ML-r2SCAN with HSE06's shift predicts that a-Ta0.72Ti0.23Sc0.05O2.335 (remark: a learned potential made the glass; this method failed a lab check) has a predicted Tauc gap energy ET of 4.41 eV.
ML-r2SCAN+U gives Au2Fe3CaO10 (P2_1, monoclinic) a hole mass of 5.2 m_0.
ML-r2SCAN meta-GGA gives Mn2Y3N6 (I4/mmm, tetragonal) a plasma frequency of 3.02 eV.
an ML model of a learned potential gives a-Ge55S13Se15Si17 a ρ of 4.12 g/cm3.
ML-r2SCAN+rVV10 predicts that a-Ge50Se43Te7 (remark: a learned potential made the glass) has a ρ of 4.89 g/cm3.
ML-r2SCAN meta-GGA predicts that K2Sr2SiGe2O9 (P-31m) has a CBM effective mass of 0.44 m_0.
ML-r2SCAN meta-GGA gives amorphous SiO2/HfO2 with an oxide layer of 75% Zr and 25% Sr (remark: a learned potential made the glass; this method failed a lab check; the HfO2 is largely crystalline) a threshold voltage shift of -0.417 V.
ML-r2SCAN+rVV10 with HSE06 band edges predicts that Pnma SrY2O4(001) on top of Fd-3m ZnCr2O4(100) has a valence band step from ZnCr2O4 to SrY2O4 of -0.50 eV.
ML-HSE06 hybrid DFT gives MnTl2Cl6 (Fm-3m, cubic) a predicted electronic band gap of 1.71 eV.
ML-r2SCAN meta-GGA gives MgZnTi2O6 (Pbca) a CBM effective mass of 5.2 m_0.
ML-r2SCAN meta-GGA predicts that Zn2AuNi12Ti(001) surface (I4/mmm, tetragonal) has a workfunction of 4.70 eV.
ML-r2SCAN meta-GGA gives Hf4ScN5 (I4/m, tetragonal) a bulk modulus B0 of 273 GPa.